Learned estimates of DFT results for possibly hypothetical materials

GaN(000-1)/NbO interface / ML-r2SCAN with HSE06 band edges (remark: this method failed a lab check) / n-type barrier height: 0.90 eV
AlSb(110)/TaB interface / ML-r2SCAN with HSE06 band edges (remark: this method failed a lab check) / n-type barrier height: 0.83 eV
BeTe(001)/RhO2 interface / ML-r2SCAN with HSE06 band edges (remark: this method failed a lab check) / n-type barrier height: 2.49 eV
F-terminated diamond(110)/LaB6 interface / ML-r2SCAN with HSE06 band edges (remark: this method failed a lab check) / n-type barrier height: 0.60 eV
In2AsP(001)/Nb5Si3 interface / ML-r2SCAN with HSE06 band edges (remark: this method failed a lab check) / n-type barrier height: -0.01 eV
4H-SiC(000-1)/Zr3In interface / ML-r2SCAN with HSE06 band edges (remark: this method failed a lab check) / n-type barrier height: 0.99 eV
β-Ga2O3(100)/CuSe2 interface / ML-r2SCAN with HSE06 band edges (remark: this method failed a lab check) / n-type barrier height: 1.31 eV
ZnTe(001)/TiPt3 interface / ML-r2SCAN with HSE06 band edges (remark: this method failed a lab check) / n-type barrier height: 1.43 eV